## MgAg6Pt2Au10 in C2/m, neutral Au vacancy, Au-rich
ML-r2SCAN results
defect formation energy: 0.65 eV

## Ta2KNaTe2O12 in Imm2, orthorhombic, neutral Vac_O center, O-rich
ML-r2SCAN results
defect formation energy: 2.33 eV